None of the values below was calculated or measured; each is a machine-learned estimate of what the named method would yield. Some random noise has been added.

Checked the ML-predicted HSE06 defect-defect binding energy for the nearest-neighbour pair of the Zn_i defect and substitutional N on the Ge site in SiGe (remark: all defects neutral) and got 2.8 eV.
In ML-predicted HSE06, the defect-defect binding energy associated with Bi occupying one Ge site and Ni on the Ge sublattice on neighbouring sites in SiGe, ordered as zinc blende (the real alloy is random) (remark: all defects neutral) is 1.37 eV.
The ML-predicted HSE06 result for the pair binding strength (energy by which the neutral pair lies below its separate neutral constituents) of interstitial Nb as a nearest neighbour of Ni on the Si sublattice in SiGe is 2.20 eV.
Note on a complex of C substituting for Si and Cu at an interstitial site at nearest-neighbour separation in SiGe, ordered as zinc blende (the real alloy is random): defect-pair binding energy (all species neutral, positive for attraction) with ML-predicted HSE06 is 0.3 eV.
The table lists the ML-predicted HSE06 binding energy for a pair of adjacent defects in SiGe (F-43m) comprising a single Al interstitial and H on the Si sublattice (remark: all defects neutral) as about 4.2 eV.
The ML-predicted HSE06 result for the overall cluster binding energy (all species neutral, positive when more stable than the fully separated parts) of a vacancy whose nearest neighbours include two Bi and two In in germanium is 5.0 eV.
In this work, the pair dissociation energy (energy needed to split the neutral pair into isolated neutral defects) for Fe at an interstitial site adjacent to one Fe atom in place of a host Si atom in SiGe (F-43m) at the ML-predicted HSE06 level is 1.6 eV.
Within ML-predicted HSE06, the neutral binding energy (referenced to the two isolated neutral defects, positive if pairing is favoured) for a pair of adjacent defects in SiGe comprising interstitial Ta and one Sb atom in place of a host Ge atom comes to 0.44 eV.
Note that the ML-predicted HSE06 total binding energy for a vacancy decorated with three Al and one Sn on adjacent substitutional sites in silicon (remark: all defects neutral) is 4.6 eV.
With ML-predicted HSE06, the neutral-interstitial binding energy for the complex formed when a single Hf interstitial joins a vacancy with four Se on neighbouring lattice sites in germanium is about 2.2 eV.
For the pair binding energy (energy of the isolated neutral defects minus that of the neutral pair) for a single Mn interstitial paired with Nb substituting for Ge at nearest-neighbour distance in germanium, the ML-predicted HSE06 value is 1.7 eV.
Next is a complex of one vacancy and three As on adjoining lattice sites in Ge with the O interstitial attached, where ML-predicted HSE06 puts the capture energy (drop in energy on adding one neutral interstitial to the neutral cluster) at 0.84 eV.
